Predictions of a model fitted to DFT for real and hypothetical materials:

ML-r²SCAN run on MgSiN in P-3m1 finished: stiffness matrix element C13 = 39 GPa
ML-r²SCAN run on FeK₂N₄S₄ in Fddd finished: stiffness matrix element C13 = 11 GPa
ML-r²SCAN run on Ga₅Cr₂Ba in Cc finished: stiffness matrix element C13 = 25 GPa
ML-r²SCAN run on Zn5Sc in P312 finished: stiffness matrix element C13 = 55 GPa
ML-r²SCAN run on InZnCu₂S₄ in I-42m finished: stiffness matrix element C13 = 66 GPa
ML-r2SCAN+U run on Ce₂SrSbO₆ in P1 finished: stiffness matrix element C13 = 66 GPa
ML-r²SCAN run on Pt5Zn in P-62m finished: stiffness matrix element C13 = 187 GPa
ML-r²SCAN run on Ga₂Zr₂GeSi in Amm2 finished: stiffness matrix element C13 = 65 GPa
ML-r²SCAN run on VRh6Pd in P4/mmm finished: stiffness matrix element C13 = 198 GPa
ML-r²SCAN run on ScNiBaSe₃ in P-1 finished: stiffness matrix element C13 = 34 GPa
ML-r²SCAN run on Pt₁₂Mg₃Y in P4/mmm finished: stiffness matrix element C13 = 160 GPa
ML-r²SCAN run on Al₃Au₂Ga₂ in C2/m finished: stiffness matrix element C13 = 67 GPa
ML-r²SCAN run on Al₂IrTi in Cmcm finished: stiffness matrix element C13 = 135 GPa
ML-r²SCAN run on YBaGe₂ in P2₁/m finished: stiffness matrix element C13 = 29 GPa
ML-r2SCAN+rVV10 run on Co₂₀H₁₀F₂N₂O₂ in P-1 finished: stiffness matrix element C13 = 84 GPa
ML-r²SCAN run on Fe₂TaB₄ in Immm finished: stiffness matrix element C13 = 119 GPa
ML-r2SCAN+rVV10 run on TiSn2S6 in C2/m finished: stiffness matrix element C13 = 19 GPa
ML-r²SCAN run on Ca3GaAl3 in C2/m finished: stiffness matrix element C13 = 24 GPa
ML-r²SCAN run on Be3Nb7Al3Cu6S20 in Pmm2 finished: stiffness matrix element C13 = 62 GPa
ML-r2SCAN+rVV10 run on Se₈H₈NO₉Pr in P-1 finished: stiffness matrix element C13 = 17 GPa
ML-r²SCAN run on MgVSr in P1 finished: stiffness matrix element C13 = 17 GPa
ML-r²SCAN run on CuYCaO₃ in P2₁/m finished: stiffness matrix element C13 = 67 GPa
ML-r2SCAN+U run on Sn₂VTaP₄S₁₆ in P-1 finished: stiffness matrix element C13 = 11 GPa
ML-r²SCAN run on Sc4SiGe2In in P-6m2 finished: stiffness matrix element C13 = 43 GPa